Surrogate-model predictions

A hydrogen atom at an interstitial site beside arsenic in place of one oxygen atom in α-quartz SiO2 was studied in ML-predicted HSE06 (remark: shallow levels aren't counted), where its transition level above valence band (+1/0) equals 2 eV.